# Learned estimates of DFT results for real and hypothetical materials

Q: What does ML-r2SCAN+rVV10 give for amorphous Sn86Zn14 oxide (remark: a learned potential made the glass)?
A: The Young's modulus is 125 GPa.

Task: estimate the ML-r2SCAN+rVV10 result for non-crystalline GeTeSe (atomic ratio Ge:Te:Se = 4:12:84) (remark: a learned potential made the glass).
Answer: Young's modulus 13 GPa

Q: What does ML-r2SCAN+rVV10 give for non-crystalline Ta21.9In9.4O68.8 (remark: a learned potential made the glass)?
A: The Young's modulus is 96 GPa.

Task: estimate the ML-r2SCAN+rVV10 result for non-crystalline Sc43.7O37.7N18.6 (remark: a learned potential made the glass).
Answer: Young's modulus 146 GPa

Task: estimate the ML-r2SCAN+rVV10 result for non-crystalline Sb0.47Si0.39Te0.14 (remark: a learned potential made the glass).
Answer: Young's modulus 42 GPa

Q: What does ML-r2SCAN+rVV10 give for non-crystalline CoCrC (atomic ratio Co:Cr:C = 26:15:59, ρ = 2.551 g/cm³) (remark: a learned potential made the glass)?
A: The Young's modulus is 276 GPa.

Q: What does ML-r2SCAN+rVV10 give for amorphous Hf74Zn26 oxide (remark: a learned potential made the glass)?
A: The Young's modulus is 137 GPa.

Task: estimate the ML-r2SCAN+rVV10 result for non-crystalline SiAs (atomic ratio Si:As = 64:36) (remark: a learned potential made the glass).
Answer: Young's modulus 72 GPa